These calculated values have been blurred a little, so none is exact

The nearest-neighbour pair of an interstitial O atom and F at a site normally held by O in polar orthorhombic HfO2 (Pca21) was studied in approximate HSE06 (remark: the host may rearrange around F_O–O_i(+2); the host may rearrange around F_O–O_i(+1)), where its energy of the +2/+1 transition above the valence band top equals 0.71 eV.
The Cl_O-V_O pair in baddeleyite (ZrO2) was studied in approximate HSE06, where its location of ε(-1/-2) above the valence band edge equals 5.25 eV.
The F_O-Ge_Al pair in alpha-Al2O3 (R-3c) was studied in approximate HSE06, where its +2/0 ionization level above the VBM equals 4.65 eV.
Within approximate HSE06, substitutional B on the C site paired with a single Cl atom replacing C at nearest-neighbour distance in 4H-SiC is found to have a transition level above valence band (+1/0) of 2.18 eV.
A Mg atom occupying a Ga site paired with a H atom at an interstitial site in β-Ga2O3 (C2/m) was studied in approximate HSE06, where its +1/0 level relative to the VBM equals 0.38 eV.